A fitted model's guesses for real and hypothetical materials

[ML-r²SCAN+rVV10 and r²SCAN] Cs2P3 in Fmmm: Frohlich coupling strength for holes = 1.95
[ML-r²SCAN] Sn12CaNa10 in I-43m, no. 217: conduction-band density-of-states effective mass = 1.20 m_e
[ML-r²SCAN+rVV10] YInTeS2 in Ama2, at 300 K: lattice thermal diffusivity (D_lat) = 1.97 mm²/s
[ML-r²SCAN+rVV10] amorphous Si72Ti28 oxide (remark: a learned potential made the glass): mean cationic coordination number ⟨CN⟩ = 4.15